Estimates for ideal, clean interfaces

Cu(111)/Y2BiO2(101) interface / ML-r2SCAN+rVV10 / work of separation W_sep: 1.38 J/m^2
cubic LaAlO3(110)/Ho2O3(110) interface / ML-r2SCAN+rVV10 / work of separation W_sep: 1.89 J/m^2
rock salt-type NaCl(110)–Cu(111) interface / ML-r2SCAN+rVV10 (remark: this method failed a lab check: a work of adhesion's change between two substrates) / work of separation W_sep: 0.56 J/m^2
MgAl2Se4(0001)/SrGd2O4(100) interface / ML-r2SCAN+rVV10 / work of separation W_sep: 0.27 J/m^2